Estimated by a model fitted to DFT

We ran ML-HSE06 on a Zn vacancy beside substitutional Zr on the In sublattice in InGaZnO4 (P2/m) (an ordered alloy) (remark: shallow levels aren't counted) and found that its +2/+1 ionization level above the VBM is 0.68 eV.
We ran ML-estimated HSE06 on a vacancy on the Al site next to the Al vacancy in wurtzite AlN (P63mc) (remark: shallow levels aren't counted) and found that its location of ε(-5/-6) above the valence band edge is 3.89 eV.